Estimates for ideal, clean interfaces

| Crystal | Functional | Remark | Work of separation [J/m²] |
|---|---|---|---|
| SnF3(100)/PtAs2(100) interface | estimated r²SCAN+rVV10 | - | 0.5 |
| Be(0001)/LaScO3(010) interface | estimated r²SCAN+rVV10 | this method failed a lab check: a work of adhesion's change between two substrates | 0.9 |
| CaCl2(110)/PdS(101) interface | estimated r²SCAN+rVV10 | - | 0.6 |
| LiI(100)/ZnAl2Te4(100) interface | estimated r²SCAN+rVV10 | - | 0.2 |
| Nb5Si3(100)/Zr2Ni(101) interface | estimated r²SCAN+rVV10 | - | 3.8 |
| Cu2MgSiSe4(110)/t-ZrO2(101) interface | estimated r²SCAN+rVV10 | - | 0.5 |
| Ga4GeO8(001)/Cu2CdSnTe4(103) interface | estimated r²SCAN+rVV10 | - | 0.6 |
| Pm-3m HfRu(111) on P63/mcm Nb5N6(0001) | estimated r²SCAN+rVV10 | - | 3.5 |
| cubic CdS(110)/AgGaSe2(103) interface | estimated r²SCAN+rVV10 | - | 0.5 |
| Mo3B2(201)/SrBiO3(010) interface | estimated r²SCAN+rVV10 | this method failed a lab check: work of separation | 3.2 |
| Ag2BaS2(10-11)/AlInN2(010) [wurtzite (10-10)] interface | estimated r²SCAN+rVV10 | - | 1.1 |
| SiC(110) (F-43m)/Rh2O3(001) interface | estimated r²SCAN+rVV10 | - | 3.9 |
| Na(110)/LiF(001) interface | estimated r²SCAN+rVV10 | this method failed a lab check: a work of adhesion's change between two substrates | 0.2 |
| A15 W(110)/PdCoO2(01-12) interface | estimated r²SCAN+rVV10 | - | 3.6 |
| Fm-3m YH2(111) on P-4m2 CdZnTe2(112) [zincblende (110)] | estimated r²SCAN+rVV10 | this method failed a lab check: work of separation | 1 |
| YGe(010)/cubic CdS(110) interface | estimated r²SCAN+rVV10 | this method failed a lab check: work of separation | 1.4 |
| Ni3Sn4(001)/Cr2AlC(0001) interface | estimated r²SCAN+rVV10 | - | 3.6 |
| CuS(0001)/TaS2(0001) interface | estimated r²SCAN+rVV10 | - | 0.9 |
| IrSi(010)/Cu2MgSiS4(010) interface | estimated r²SCAN+rVV10 | this method failed a lab check: work of separation | 1.2 |
| Ce(111)/quartz-type SiO2(0001) interface | estimated r²SCAN+rVV10 | this method failed a lab check: a work of adhesion's change between two substrates | 0.4 |
| CoAl(110)/BaAg5(0001) interface | estimated r²SCAN+rVV10 | - | 2.4 |
| NbIr3(100)/Hf2Si(211) interface | estimated r²SCAN+rVV10 | - | 5.7 |
| PtSe2(0001)/RbLaO2(0001) interface | estimated r²SCAN+rVV10 | this method failed a lab check: work of separation | 0.4 |
| Cr5B3(112)/Ni(100) interface | estimated r²SCAN+rVV10 | - | 4.7 |
| Pm-3m YAg(100) on Pnma Ca2SiO4(100) | estimated r²SCAN+rVV10 | this method failed a lab check: work of separation | 1.1 |
| Nd(0001)/NiSi(001) interface | estimated r²SCAN+rVV10 | - | 3.2 |
| CuScO2(10-10)/AgInSe2(103) interface | estimated r²SCAN+rVV10 | - | 0.8 |
| Pa-3 CuS2(110) on P63/mcm Zr5Ge3(10-10) | estimated r²SCAN+rVV10 | - | 4.2 |
| ZrIr3(100)/Cu3VSe4(100) interface | estimated r²SCAN+rVV10 | this method failed a lab check: work of separation | 2.2 |
| ZnO(10-10)/BiNbO4(110) interface | estimated r²SCAN+rVV10 | - | 1.2 |
| Fe3Al2Si4(010)/Sr2SnS4(100) interface | estimated r²SCAN+rVV10 | this method failed a lab check: work of separation | 1.5 |
| P-31c Ti3O(0001) on P63/mmc Er(10-10) | estimated r²SCAN+rVV10 | - | 3.2 |